Estimates, from a fitted model

Panel (b): Nb3.6Ge0.4 (niobium germanide), room-temperature ML-estimated elastic stiffness constant C11 265 GPa.
Panel (b): Ir0.8556Pt0.0744Te2, room-temperature ML-estimated bulk modulus 125 GPa.
Panel (b): F2, room-temperature ML-estimated band gap 8.24 eV.
Panel (b): B2 C1 La1 Mn2, room-temperature ML-estimated room-temperature resistivity 78 μΩ cm.
Panel (b): Bi1 Ni1 O1 S1, room-temperature ML-estimated Debye temperature 450 K.
Panel (b): Eu3 O6 P2, room-temperature ML-estimated band gap 1.94 eV.
Panel (b): Te0.92O0.08, room-temperature ML-estimated elastic constant C13 25.2 GPa.
Panel (b): SiC4Rh4, room-temperature ML-estimated bulk modulus 224 GPa.